Estimates, from a fitted model

# ML-estimated Debye temperature θ_D [K]; ML-estimated bulk modulus [gigapascals]
Eu2Ni2Sb2OF2, 230 69
Fe(PO2)2, 410 56
F-43m CoNSiV, 600 225
Cu6LaS8 (copper lanthanum sulfide), 290 79
I4/mmm HfSi2Ru2, 350 198
Ba2O(SeO4), 290 62
Rh3.5Bi2S1.8O0.2, 200 111
Pr0.98B0.81Te1.1737Fe0.0363, 220 61
LaCoMo2O8 (lanthanum cobalt molybdenum oxide), 340 81
Zn0.55S0.45Ga0.55P0.45, 360 75
Zn2AgInSe4 (zinc silver indium selenide), 220 53
HoPd2O2 (holmium palladium oxide), 290 166
BeAl2C2 (beryllium aluminum carbide), 900 170
AgBiMo2Se6 (silver bismuth molybdenum selenide), 200 47.7
CePd3Ge (cerium palladium germanide), 220 105
Ba0.25Sr0.75Br2 (barium strontium bromide), 170 26.2
SrGa0.7Al0.3Ge (strontium gallium aluminum germanide), 270 50
AsAuO, 190 46.5
Sb5PtAu3, 170 87
VH6Au2O3, 220 39.6
BaBi3CuPr4, 180 48.5
CaCu2P2 (calcium copper phosphide), 360 88
Mo0.792W0.008RuSb (molybdenum tungsten ruthenium antimonide), 310 170
Sr2AlV2, 240 38.9